Estimated by a model fitted to DFT

Compound & Space group & System & Method & Result \\
\hline
wurtzite GaN & P63mc & Hf on Ga's site next to Zr on Ga's site & estimated hybrid DFT (HSE06) & binding energy (positive if they attract) (Fermi level at the valence band's top) -0.38 eV \\
zinc-blende gallium arsenide & - & vanadium at an interstitial site paired with Sr on the Ga site & ML-hybrid DFT (HSE06) & binding energy (positive if they attract) (between neutral defects) 1.67 eV \\
hafnium oxide (HfO2) & Pca2_1 & S on the O site paired with As on the Hf site & ML-predicted hybrid DFT (HSE06) & binding energy (positive if they attract) (between neutral defects) 1.19 eV \\
4H-silicon carbide & P6_3mc & antisite Si on the C sublattice paired with Ni on the C site & estimated hybrid DFT (HSE06) & binding energy (positive if they attract) (Fermi level at the conduction band's bottom) 0.1 eV \\